Surrogate-model predictions

We ran ML-predicted r2SCAN+rVV10 on the YPO4(100)/Pb(001) interface (remark: this method failed a lab check: a work of adhesion's change between two substrates) and found that its work of separation is 0.38 J/m².
We ran ML-predicted r2SCAN+rVV10 on the α-SnWO4(010)/cubic C(111) interface and found that its work of separation is 1.33 J/m².
We ran ML-predicted r2SCAN+rVV10 on the cubic antiperovskite Ca3PN(100)/SiO2(001) (I-42d) interface and found that its work of separation is 3.19 J/m².
We ran ML-predicted r2SCAN+rVV10 on the TaB(111)/Sb(0001) interface (remark: this method has passed no lab check, and failed one on pairs that react) and found that its work of separation is 1.48 J/m².
When the orthorhombic ScGe(010)/trigonal SnSe2(0001) interface is calculated with ML-predicted r2SCAN+rVV10 (remark: this method failed a lab check: work of separation), the work of separation is 1.63 J/m².
When P4/mmm MnGa(001) on I41/a BaWO4(001) is calculated with ML-predicted r2SCAN+rVV10 (remark: this method failed a lab check: work of separation), the work of separation is 1.04 J/m².
We ran ML-predicted r2SCAN+rVV10 on the fcc Rh(100)/hexagonal BeO(11-20) interface (remark: this method failed a lab check: work of separation) and found that its work of separation is 0.96 J/m².
When the hexagonal Mg(0001)/anti-ThCr2Si2-type La2BiO2(101) interface is calculated with ML-predicted r2SCAN+rVV10, the work of separation is 1.15 J/m².
When the BaF2(111)/La(111) interface is calculated with ML-predicted r2SCAN+rVV10 (remark: this method failed a lab check: a work of adhesion's change between two substrates), the work of separation is 0.7 J/m².
We ran ML-predicted r2SCAN+rVV10 on the monoclinic CoGe(001)/anti-ThCr2Si2-type La2BiO2(101) interface and found that its work of separation is 2.1 J/m².
When the β-silicon nitride-structured Si3N4(0001)/Hf(0001) interface is calculated with ML-predicted r2SCAN+rVV10 (remark: this method failed its lab check), the work of separation is 3.56 J/m².
When the bcc Nb(110)/cubic KCl(100) interface is calculated with ML-predicted r2SCAN+rVV10 (remark: this method failed a lab check: work of separation), the work of separation is 0.37 J/m².
We ran ML-predicted r2SCAN+rVV10 on P6422 TaSi2(10-10) on P63/mmc Ta2GaC(0001) and found that its work of separation is 4.27 J/m².
We ran ML-predicted r2SCAN+rVV10 on the hexagonal Y5Ge3(10-10)/orthorhombic Co2Si(001) interface and found that its work of separation is 3.14 J/m².
We ran ML-predicted r2SCAN+rVV10 on the hexagonal Ru(10-10)/orthorhombic CrB(010) interface and found that its work of separation is 5.54 J/m².
When P-3m1 Ta2C(01-11) on Cmcm ScSi(001) is calculated with ML-predicted r2SCAN+rVV10, the work of separation is 2.55 J/m².
When the W2B(101)/Pt(001) interface is calculated with ML-predicted r2SCAN+rVV10 (remark: this method has passed no lab check, and failed one on pairs that react), the work of separation is 5.69 J/m².
When Pm-3m SmRh(111) on Pm-3m BaZrO3(100) is calculated with ML-predicted r2SCAN+rVV10 (remark: this method failed a lab check: work of separation), the work of separation is 2.12 J/m².
We ran ML-predicted r2SCAN+rVV10 on Pm-3m TiTc(110) on Imma Zn2SnO4(010) [spinel (110)] (remark: this method failed a lab check: work of separation) and found that its work of separation is 3.97 J/m².
When the cubic C(111)/hexagonal WS2(0001) interface is calculated with ML-predicted r2SCAN+rVV10, the work of separation is 0.6 J/m².
We ran ML-predicted r2SCAN+rVV10 on the η′-Cu6Sn5(100)/WC-type ZrTe(10-11) interface and found that its work of separation is 2.05 J/m².
When the orthorhombic SrZnO2(001)/rhombohedral BaNiF6(11-20) interface is calculated with ML-predicted r2SCAN+rVV10, the work of separation is 1.57 J/m².
We ran ML-predicted r2SCAN+rVV10 on the rhombohedral Ti5Al2C3(0001)/D022 NbGa3(001) interface and found that its work of separation is 4.14 J/m².
We ran ML-predicted r2SCAN+rVV10 on the cubic Co2MnSi(110)/hexagonal Hf5Ge3(10-10) interface and found that its work of separation is 4.01 J/m².